Values estimated by a neural network

ZnNiZr [C2/m] was studied in ML-r²SCAN, where its colour CIELAB (L*) equals 78.3. Within ML-r²SCAN, Co$_{12}$ZrTi$_{3}$ [P4/mmm] is found to have a colour CIELAB (L*) of 83.0. Within ML-r²SCAN, Ag$_{3}$B$_{3}$Cu$_{2}$ [Cmcm] is found to have a colour CIELAB (L*) of 79.9. Pd$_{6}$ReTa$_{2}$ [C2/m] was studied in ML-r²SCAN, where its colour CIELAB (L*) equals 79.3. Bi$_{2}$Co$_{7}$GaY$_{4}$ [R-3] was studied in ML-r²SCAN, where its colour CIELAB (L*) equals 76.6. Lu2TiNbNi2Rh2 [Cmmm] was studied in ML-r²SCAN, where its colour CIELAB (L*) equals 76.0. Ga$_{3}$Ir$_{2}$Mg$_{2}$ [I4/mmm] was studied in ML-r²SCAN, where its colour CIELAB (L*) equals 73.8. Within ML-r²SCAN+rVV10, RhYSr$_{2}$ [Amm2] is found to have a colour CIELAB (L*) of 76.4.